amorphous Si65Zn35 oxynitride with 24% N was studied in ML-DFT-r2SCAN (remark: a learned potential made the glass), where its dielectric constant κ (static) equals 7.39.